Values estimated by a neural network.

Calculations on Sr2P7Pt6Rh6 [P63/mmc] with ML-r2SCAN yield an interband imaginary permittivity ε″ at 0.5 eV of 49.

Calculations on Ba2CaAu2 [P4/mbm] with ML-r2SCAN yield an interband imaginary permittivity ε″ at 0.5 eV of 57.

With ML-r2SCAN, we obtain for Ta6Ga3Sn12Au10 [Pm] an interband imaginary permittivity ε″ at 0.5 eV of 50.

With ML-r2SCAN, we obtain for Ca2LaRh [Cmcm] an interband imaginary permittivity ε″ at 0.5 eV of 58.

With ML-r2SCAN, we obtain for Mg3Ir2Au3 [P-62m] an interband imaginary permittivity ε″ at 0.5 eV of 69.

With ML-r2SCAN, we obtain for CuCo2Te4 [C2/m] an interband imaginary permittivity ε″ at 0.5 eV of 39.6.

With ML-r2SCAN, we obtain for Mg3Cu2Zn [P4/mmm] an interband imaginary permittivity ε″ at 0.5 eV of 44.3.

Calculations on La2CaSi6 [P6/mmm] with ML-r2SCAN yield an interband imaginary permittivity ε″ at 0.5 eV of 77.

With ML-r²SCAN+rVV10, we obtain for Sr3Nb2O7 [I4/m] an interband imaginary permittivity ε″ at 0.5 eV of 2.95.

With ML-r2SCAN, we obtain for Ir6Ru5 [Immm] an interband imaginary permittivity ε″ at 0.5 eV of 151.

With ML-r2SCAN, we obtain for GaNi14As3Rh2 [Cm] an interband imaginary permittivity ε″ at 0.5 eV of 106.

With ML-r2SCAN, we obtain for CaZn2Ga4Ni2 [C2/m] an interband imaginary permittivity ε″ at 0.5 eV of 70.

Calculations on Hf2AlPd5 [Pbam] with ML-r2SCAN yield an interband imaginary permittivity ε″ at 0.5 eV of 50.

With ML-r2SCAN, we obtain for Ni6Co5As [Immm] an interband imaginary permittivity ε″ at 0.5 eV of 94.

Calculations on Si2GaZn5 [P42/mmc] with ML-r2SCAN yield an interband imaginary permittivity ε″ at 0.5 eV of 62.

With ML-r2SCAN, we obtain for Hf2Rh6Si [Fm-3m] an interband imaginary permittivity ε″ at 0.5 eV of 45.0.

Calculations on Sc2MnGaC [P4/mmm] with ML-r2SCAN yield an interband imaginary permittivity ε″ at 0.5 eV of 27.4.

With ML-r2SCAN, we obtain for Zr3Ru11Rh22 [Pmn21] an interband imaginary permittivity ε″ at 0.5 eV of 224.

With ML-r2SCAN, we obtain for Ag5MoNi4 [P3] an interband imaginary permittivity ε″ at 0.5 eV of 101.

Calculations on Li12InGa6 [R-3] with ML-r2SCAN yield an interband imaginary permittivity ε″ at 0.5 eV of 73.

With ML-r2SCAN, we obtain for Ti6CSe5 [C2/m] an interband imaginary permittivity ε″ at 0.5 eV of 44.7.

With ML-r2SCAN, we obtain for Al2Pt8P [P4/mmm] an interband imaginary permittivity ε″ at 0.5 eV of 19.7.

With ML-r2SCAN, we obtain for ScRuAl2 [P21/m] an interband imaginary permittivity ε″ at 0.5 eV of 44.0.

Calculations on NbIr12Ga3 [P4/mmm] with ML-r2SCAN yield an interband imaginary permittivity ε″ at 0.5 eV of 72.